Values estimated by a neural network for known or invented materials (not calculations):

We ran an ML model of a dielectric-dependent hybrid + SOC on the β-Al0.75Ga1.25O3/β-Al1.5Ga0.5O3 heterojunction (substrate: β-Ga2O3(001)) (remark: this method failed a lab check) and found that its hole barrier from the first layer into the second is 0.2 eV. When the β-Al1.5In0.5O3/β-Al1.5Ga0.5O3 heterojunction (substrate: β-AlIn0.25Ga0.75O3(−201)) is calculated with an ML model of a dielectric-dependent hybrid + SOC (remark: this method failed a lab check), the hole barrier from the first layer into the second is 0.4 eV.